Sr₄GeSb (#15) / ML-DFT-r2SCAN / shear elastic modulus: 15.0 GPa
SnGeO4 (Cmmm), interstitial C / an ML model of the study of a defect (r2SCAN, against HSE06's band edges) (remark: further charges may be stable) / mid-gap defect formation energy in the most favourable chemical-potential limit: 1.69 eV
amorphous 63.7SiO₂·11.7Y₂O₃·13.4SrO·11.2TiO₂ / ML-DFT-r2SCAN (remark: a learned potential made the glass) / energy of formation: -3.20 eV per atom
InP/AlSb, strained to AlAs₀.₂₅Sb₀.₇₅ (001) / ML-HSE06 with spin–orbit coupling (remark: this method failed a lab check) / conduction band step from InP to AlSb: 0.87 eV